# Neural-network predictions

Li2SrTiS4 [I-42m], neutral S vacancy, S-rich by ML-DFT (r2SCAN) → defect formation energy 4.19 eV
ZnCa2O3 (zinc calcium oxide) [P3m1, trigonal], (0001) slab by ML-DFT (r2SCAN) → E_surf 0.77 J m-2